Cs2Li2BeSb2 [R-3m] / ML-r2SCAN+SOC / k-linear conduction-band spin-splitting coefficient 0.0000 eV Å